# Estimates from a network trained on simulations (not first-principles results)

Ag2NiSbTe4 (102) surface (I-42m) by ML-DFT-r2SCAN -> work function φ 5.05 eV
Ti2HfO (001) surface (P4/mmm) by ML-DFT-r2SCAN -> work function φ 3.28 eV
AgGaS2 (0001) surface (R-3m) by ML-DFT-r2SCAN -> work function φ 4.47 eV
Zr2VTe2MoP2 (001) surface (C2) by ML-DFT-r2SCAN -> work function φ 4.28 eV